* Mg3Ga2Cr12S24 in I-4m2: ML-r²SCAN hole mass (in the ab plane) 5.9 m_e
* Mg3Zr2AgIr2Pt9 in Amm2: ML-r²SCAN absorption of a small sphere in water (400 to 700 nm) 12.2 μm²/μm³
* Au₂Pd₅Sc in No. 71: ML-r²SCAN interband ε2 (2 eV) 22.4
* Sr8HBaTi4O2 in P-1: ML-r2SCAN+rVV10 cohesive energy 3.56 eV/atom